Estimates, from a fitted model

# ML-estimated Debye temperature [K]
TmGePt: 262
HfInRh: 237
CaSiPd2: 262
Cr1.64Fe0.36GeTi: 511
La3Te4Ge13 (Pm-3n, #223): 244
Li3HoSb2: 297
YbRh2P2: 315
CoPSe3: 197
GaP3: 368
La2Be3Si6O18: 598
Y2LuSi2AsO11: 514
LaRu4Bi12: 173
Cu0.15Ca0.45In0.24Sn0.16: 276
Nb7Ge45: 383
KTe2P0.78Ge1.22: 160
Mn3Te6O2: 184
Ba0.85Ir3.85Zn0.15As12: 302
Yb0.8Ce0.2 (Fm-3m, #225): 116
MgZrNb (Im-3m): 281
CdNi2P2: 328
GdNb2Te5: 198
SrMnFeP2 (I4/mmm, #139): 357
LaNi2Sb2: 267
CuHg2: 144